Estimated by a model fitted to DFT

1. anatase (titanium(IV) oxide), Mg on the Ti site neighboring Mn on the Ti site: estimated HSE06 (remark: shallow levels aren't counted) acceptor ionization energy (1-/0) 1.2 eV
2. cubic diindium trioxide, Al on the In site neighboring As on the In site: ML-estimated HSE06 complex binding energy for neutral pair from neutral constituents (isolated defects minus complex) 0.13 eV
3. indium gallium zinc oxide [P2/m], Si on the O site neighboring the O self-interstitial, an ordered alloy: ML-HSE06 complex binding energy for neutral pair from neutral constituents (isolated defects minus complex) 1.77 eV
4. 2H-moly disulfide [P6₃/mmc], As on the Mo site neighboring a Li interstitial: estimated HSE06 complex binding energy for (As_Mo–Liᵢ)⁰ from As_Mo¹⁻ + Liᵢ¹⁺ (isolated defects minus complex) 0.65 eV
5. 3C-carborundum, As hopping between interstitial positions, q = -1: ML-predicted r2SCAN migration barrier 1.89 eV
6. alpha-quartz silicon(IV) oxide [P3₂21], Re on the Si site neighboring a F interstitial: estimated HSE06 (remark: shallow levels aren't counted) E(0/1+) - E_VBM 2.63 eV
7. beta-Ga2O3 [C2/m], As on O's site next to S on O's site: ML-predicted HSE06 complex binding energy for Fermi level at the host's own trapped hole's level (isolated defects minus complex) -3.76 eV
8. monoclinic hafnium(IV) oxide, In on the Hf site neighboring Mn on the Hf site: ML-HSE06 complex binding energy for (In_Hf–Mn_Hf)¹⁻ from In_Hf¹⁻ + Mn_Hf⁰ (isolated defects minus complex) 0.12 eV
9. wurtzite gallium mononitride [P6₃mc], In on the Ga site neighboring Re on the Ga site: ML-HSE06 complex binding energy for (In_Ga–Re_Ga)³⁺ from In_Ga⁰ + Re_Ga³⁺ (isolated defects minus complex) -0.06 eV
10. β-trisilicon tetranitride, Mn hopping between interstitial positions, q = +3: ML-estimated r2SCAN migration barrier 0.25 eV
11. Ge [Fd-3m], Ta migration by the vacancy mechanism, diamond-cubic, on Ge's site, paired with a vacancy of Ge, charge -1: ML-estimated HSE06 migration barrier 1.8 eV
12. α-aluminum(III) oxide, Si on the Al site neighboring a Li interstitial: surrogate HSE06 complex binding energy for (Si_Al–Liᵢ)²⁺ from Si_Al¹⁺ + Liᵢ¹⁺ (isolated defects minus complex) -0.36 eV
13. hexagonal lanthanum sesquioxide [P3̄m1], In on the La site neighboring Sb on the La site: ML-predicted HSE06 complex binding energy for (In_La–Sb_La)⁴⁻ from In_La²⁻ + Sb_La²⁻ (isolated defects minus complex) 0.07 eV
14. diamond cubic elemental silicon [Fd3̄m], Pt substitutional neighboring a vanadium interstitial: estimated HSE06 complex binding energy for (Pt_Si–vanadiumᵢ)²⁺ from Pt_Si⁰ + vanadiumᵢ²⁺ (isolated defects minus complex) 0.85 eV
15. monoclinic zirconium(IV) oxide [P2₁/c], B on the Zr site neighboring Be on the Zr site: estimated HSE06 complex binding energy for (B_Zr–Be_Zr)³⁻ from B_Zr¹⁻ + Be_Zr²⁻ (isolated defects minus complex) 0.21 eV
16. 2H-aluminium nitride, H interstitial neighboring the N self-interstitial: surrogate HSE06 (remark: shallow levels aren't counted) E(4-/2-) - E_VBM 5.58 eV